amorphous SiO2/HfO2 interface modified by an oxide layer of 50 at.% Sr and 50 at.% La on a cation basis | ML-r²SCAN (remark: a learned potential made the glass; this method failed a lab check; the HfO2 is largely crystalline) | V_t shift -0.947 V
amorphous SiO2/HfO2 interface modified by an oxide layer of 75 at.% B and 25 at.% Li on a cation basis | ML-r²SCAN (remark: a learned potential made the glass; this method failed a lab check; the HfO2 is largely crystalline) | V_t shift -0.582 V
amorphous SiO2/HfO2 with an oxide layer of 75% B and 25% Th | ML-r²SCAN (remark: a learned potential made the glass; this method failed a lab check; the HfO2 is largely crystalline) | V_t shift -0.261 V
a-SiO2/NbO_x/a-HfO2 | ML-r²SCAN (remark: a learned potential made the glass; this method failed a lab check; the HfO2 is largely crystalline) | V_t shift -0.238 V
amorphous SiO2/HfO2 interface modified by an oxide layer of 50 at.% Ag and 50 at.% Pr on a cation basis | ML-r²SCAN (remark: a learned potential made the glass; this method failed a lab check; the HfO2 is largely crystalline) | V_t shift -0.862 V
a-SiO2/(Pb,Ta)O_x/a-HfO2 (interlayer with Pb:Ta = 50:50 and 10.9×10¹⁴ cations cm⁻²) | ML-r²SCAN (remark: a learned potential made the glass; this method failed a lab check; the HfO2 is largely crystalline) | V_t shift -0.520 V
amorphous SiO2/HfO2 with an oxide layer of 75% Th and 25% La | ML-r²SCAN (remark: a learned potential made the glass; this method failed a lab check; the HfO2 is largely crystalline) | V_t shift -0.457 V
amorphous SiO2/HfO2 with an oxide layer of 75% V and 25% B | ML-r²SCAN (remark: a learned potential made the glass; this method failed a lab check; the HfO2 is largely crystalline) | V_t shift -0.206 V
amorphous SiO2/HfO2 with an oxide layer of 50% Ra and 50% Zr, at 10.9×10¹⁴ cations/cm² | ML-r²SCAN (remark: a learned potential made the glass; this method failed a lab check; the HfO2 is largely crystalline) | V_t shift -0.739 V
amorphous SiO2/HfO2 with an oxide layer of 75% Ga and 25% Mo | ML-r²SCAN (remark: a learned potential made the glass; this method failed a lab check; the HfO2 is largely crystalline) | V_t shift 0.092 V
amorphous SiO2/HfO2 interface modified by an oxide layer of 75 at.% Te and 25 at.% Dy on a cation basis | ML-r²SCAN (remark: a learned potential made the glass; this method failed a lab check; the HfO2 is largely crystalline) | V_t shift -0.692 V
amorphous SiO2/HfO2 with an oxide layer of 50% Rb and 50% Zr | ML-r²SCAN (remark: a learned potential made the glass; this method failed a lab check; the HfO2 is largely crystalline) | V_t shift -1.154 V
amorphous SiO2/HfO2 with an oxide layer of 50% Ge and 50% Zr | ML-r²SCAN (remark: a learned potential made the glass; this method failed a lab check; the HfO2 is largely crystalline) | V_t shift -0.083 V
amorphous SiO2/HfO2 interface modified by an oxide layer of 75 at.% La and 25 at.% Ti on a cation basis | ML-r²SCAN (remark: a learned potential made the glass; this method failed a lab check; the HfO2 is largely crystalline) | V_t shift -0.496 V
amorphous SiO2/HfO2 interface modified by an oxide layer of 75 at.% Ta and 25 at.% Mo on a cation basis | ML-r²SCAN (remark: a learned potential made the glass; this method failed a lab check; the HfO2 is largely crystalline) | V_t shift -0.286 V
amorphous SiO2/HfO2 with an oxide layer of 75% Na and 25% Ba | ML-r²SCAN (remark: a learned potential made the glass; this method failed a lab check; the HfO2 is largely crystalline) | V_t shift -1.575 V